Machine-learning estimates (not calculations).

[ML-r²SCAN] Bi2CuSnO6 in P21/m: energy of zero-point lattice vibrations = 54.8 meV per atom
[ML-r²SCAN] Cu2ZnGeTeS3 in Cm, #8: energy of zero-point lattice vibrations = 34.2 meV per atom
[ML-r²SCAN] Bi2Mo3O12 in C2/c, #15: energy of zero-point lattice vibrations = 66.2 meV per atom
[ML-r²SCAN] Ba6Zr2ON6 in P-31m, #162: energy of zero-point lattice vibrations = 40.7 meV per atom
[ML-r²SCAN] Ag2SO4 in Fddd: energy of zero-point lattice vibrations = 72.0 meV per atom
[ML-r²SCAN] LaTi2Si2 in I4/mmm, #139: energy of zero-point lattice vibrations = 40.4 meV per atom
[ML-r2SCAN+rVV10] ordered Hg0.5Cd0.5Te0.5S0.5 in R3m, #160: energy of zero-point lattice vibrations = 22.6 meV per atom
[ML-r2SCAN+rVV10] CdInPS in Pmm2: energy of zero-point lattice vibrations = 35.2 meV per atom
[ML-r²SCAN] scheelite-type LiBiF4: energy of zero-point lattice vibrations = 45.7 meV per atom
[ML-r²SCAN] La2SiO4Se in Pbcm: energy of zero-point lattice vibrations = 65.0 meV per atom
[ML-r2SCAN+rVV10] Cs2SnTe3 in Cmce, #64: energy of zero-point lattice vibrations = 14.9 meV per atom
[ML-r²SCAN] Sn3Co4Ga in Imm2, #44: energy of zero-point lattice vibrations = 30.1 meV per atom